# A fitted model's guesses for real and hypothetical materials (not calculations)

crystal	symmetry	case	theory	remark	result
Sc2O3-SiO2 glass (molar ratio 63.9:36.1)	-	-	ML-r²SCAN+rVV10	a learned potential made the glass	formation energy -3.59 eV/atom
AgCd2GaTe4	Pbcn	-	ML-r²SCAN+rVV10	without LO-TO splitting	highest zone-center phonon frequency 212 cm-1
Ni3Sn4(001) on Cu2CdSiSe4(010)	-	-	ML-r²SCAN+rVV10 with HSE06 band edges	this method failed a lab check	electron barrier 0.46 eV
RbAuSn3	I4mm	(112)-oriented surface	ML-r2SCAN	-	surface energy 0.42 J/m2